# Values estimated by a neural network for possibly hypothetical materials (not first-principles results)

Formula  Method  Intergranular segregation free energy [eV]
Pd alloyed with Sb (T = 850 K)  ML-r2SCAN  -0.34
Mo alloyed with Tc (T = 600 K)  ML-r2SCAN  -0.37